Please note that all values here are machine-learned estimates of the indicated method's results, not actual calculations or measurements. Some random noise has been added.

At the ML-estimated r2SCAN+rVV10 level, the relaxed work of separation (cost per unit area of detaching the film, with the impurity on the more favourable face) for the Ag(111)/molybdenum disilicide-type WSi2(001) interface after the addition of 10.9 F atoms per square nanometre (remark: this method has passed no lab check, and failed one on pairs that react) is 0.60 J/m2.
Applied to the interface between Ca(111) and TaN-ended Ta2N(-12-11) (ε-Fe2N structure) containing an amount of Cr equivalent to 1.50 ML (remark: not checked against measurements), ML-estimated r2SCAN gives the interfacial work of separation (both surfaces relaxed, impurity retained by the one that binds it more strongly) as 2.2 J/m2.
Within ML-estimated r2SCAN+rVV10, the relaxed work of separation (cost per unit area of detaching the film, with the impurity on the more favourable face) for K(110) on YB6(111) (calcium hexaboride structure) with Cl at a dose of 4.8e14 cm^-2 where the two meet (remark: this method has passed no lab check, and failed one on pairs that react) comes to 1.1 J/m².
We report the ML-estimated r2SCAN+rVV10 relaxed interfacial work of separation for Ru(0001) in contact with CuAl2-type Ni2B(101) across an interface containing an amount of Cl equivalent to 0.85 ML (remark: this method has passed no lab check, and failed one on pairs that react) as 2.15 J/m2.
Evaluating the relaxed work of adhesion for the Au(111)/VC(001) (rock salt structure) interface after the addition of 3/4 ML of N (remark: this method has passed no lab check, and failed one on pairs that react) with ML-estimated r2SCAN+rVV10 gives 1.3 J/m².
Estimated full dissociation energy (cost of separating the cluster into a vacancy and individual dopants, all neutral) for a single MgB2V defect in Ge (ML-estimated HSE06): 1.78 eV.
The separation energy per unit area (after relaxation, impurity kept on the side that minimizes the energy) for the Al(001)/Al-ended aluminium diboride-type AlB2(0001) interface with F at an areal density of 4.3 nm^-2 (remark: not checked against measurements), according to ML-estimated r2SCAN, is about 0.62 J/m².
With exchange and correlation described by ML-estimated r2SCAN, the dopant segregation energy (best interface site relative to the semiconductor interior, negative if the interface is preferred) for the ZrSi2/Ge(001) interface with one Ta atom in an interstitial position (remark: an idealized interface) is -2.74 eV.
The binding energy (drop in energy from two distant neutral defects to one neutral pair) that ML-estimated HSE06 assigns to a pair of adjacent defects in monolayer MoTe2 comprising the W adatom and Cr on the Te sublattice is 0.88 eV.
For a film of Ni(001) on TiO2-ended cubic perovskite-type SrTiO3(001) with Mn at a coverage of 0.62 ML at the interface (remark: not checked against measurements), we find the ML-estimated r2SCAN relaxed interfacial work of separation to be 2.3 J/m².
Within the ML-estimated r2SCAN approximation, the bulk-to-interface segregation energy for the F_i defect at the Si(001) face beneath a layer of LaPd3 (relaxed from COD 1523422) (remark: an idealized interface) takes the value -1.88 eV.
In the ML-estimated r2SCAN description of the amorphous Ta0.9Nb0.1O2.5/Si(001) interface with Na at an interstitial site (remark: an idealized interface; a learned potential made the glass), the bulk-to-interface segregation energy is -3.22 eV.
Checked the ML-estimated HSE06 interstitial binding energy (relative to the existing neutral cluster and a distant neutral interstitial, positive if bound) for interstitial Ni held at a vacancy whose nearest neighbours include four Te in germanium and got 1.06 eV.
The short answer is that the ML-estimated HSE06 binding energy (drop in energy from two distant neutral defects to one neutral pair) for an interstitial Cu atom and the Br-on-C substitution side by side in SiC (F-43m) is 0.0 eV.
In the ML-estimated HSE06 description of the Au_i defect bound to the vacancy-dopant cluster S4V in Si (Fd-3m), the neutral-interstitial binding energy is about 1.8 eV.
For reference, the ML-estimated HSE06 pairing energy (isolated neutral defects minus neutral pair, positive if bound) for a complex of Co at an interstitial site and Ca on the Ge sublattice at nearest-neighbour separation in SiGe is about 2.0 eV.
In the case of the Pd(001)/fluorite-type PbF2(111) interface with 12.2 atoms/nm² of B (remark: not checked against measurements), the work of separation (relaxed separated slabs minus the joined interface, per unit area, with the impurity on its preferred side) from ML-estimated r2SCAN is 0.2 J/m².
